Machine-learning estimates, not calculations

surrogate r2SCAN+rVV10 gives Pnma TiSi(110) on I23 Bi12GeO20(110) (remark: this method failed a lab check: work of separation) a work of separation W<sub>sep</sub> of 1.89 J/m².

surrogate r2SCAN+rVV10 predicts that Nb<sub>5</sub>Ge<sub>3</sub> (110) (I4/mcm)/TbHg (110) (Pm-3m) has a work of separation W<sub>sep</sub> of 2.87 J/m².

surrogate r2SCAN+rVV10 gives SrHg (111) (Pm-3m)/Co<sub>2</sub>MnGe (100) (Fm-3m) a work of separation W<sub>sep</sub> of 2.44 J/m².

surrogate r2SCAN+rVV10 predicts that PaAs<sub>2</sub> (001) (P4/nmm)/cadmium tin phosphide (100) (I-42d) (remark: this method failed a lab check: work of separation) has a work of separation W<sub>sep</sub> of 1.09 J/m².

surrogate r2SCAN+rVV10 gives Fm-3m CaO(100) on Fm-3m NaBr(110) a work of separation W<sub>sep</sub> of 0.39 J/m².

surrogate r2SCAN+rVV10 gives I41/a CaWO4(101) on P63/mmc LiO(0001) a work of separation W<sub>sep</sub> of 1.16 J/m².

surrogate r2SCAN+rVV10 gives antimony (0001) on top of lanthanum indate (010) (remark: this method failed a lab check: a work of adhesion's change between two substrates) a work of separation W<sub>sep</sub> of 1.16 J/m².

surrogate r2SCAN+rVV10 gives I4/mcm W5Si3(101) on Pnma YScO3(110) (remark: this method failed a lab check: work of separation) a work of separation W<sub>sep</sub> of 1.96 J/m².